Machine-learning estimates, not calculations

hexagonal MoN(11-20) on orthorhombic CrB(021)
functional: surrogate r²SCAN+rVV10
work of separation: 5.53 J/m2

Ag(001) on top of quartz-type GeO₂(0001)
functional: surrogate r²SCAN+rVV10
remark: this method failed a lab check: a work of adhesion's change between two substrates
work of separation: 0.48 J/m2

P63/mmc Mg(10-11) on Pnma Ni2Si(101)
functional: surrogate r²SCAN+rVV10
work of separation: 2.64 J/m2

P6/mmm YCu5(10-10) on Fm-3m Au(100)
functional: surrogate r²SCAN+rVV10
work of separation: 3.17 J/m2

orthorhombic BiF₃(010) on PbFCl-type BaHBr(001)
functional: surrogate r²SCAN+rVV10
work of separation: 0.45 J/m2

cubic ZrRu(100) on tetragonal Pd₄S(001)
functional: surrogate r²SCAN+rVV10
work of separation: 5.05 J/m2

Fe(110) on top of K-ended KMgF₃(001)
functional: surrogate r²SCAN+rVV10
remark: this method failed a lab check: a work of adhesion's change between two substrates
work of separation: 0.27 J/m2

cubic TmAu(110) on cubic SrCl₂(110)
functional: surrogate r²SCAN+rVV10
remark: this method failed a lab check: work of separation
work of separation: 0.97 J/m2

L12 NbRh₃(111) on L21 Co₂FeAl(111)
functional: surrogate r²SCAN+rVV10
work of separation: 4.1 J/m2

Pm-3m RuAl(111) on Im-3m Li(111)
functional: surrogate r²SCAN+rVV10
work of separation: 3.01 J/m2

cubic Yb(111) on tetragonal V₅Si₃(110)
functional: surrogate r²SCAN+rVV10
work of separation: 2.5 J/m2

cubic ScPd₃(111) on aragonite-type NdBO₃(011)
functional: surrogate r²SCAN+rVV10
remark: this method failed a lab check: work of separation
work of separation: 1.55 J/m2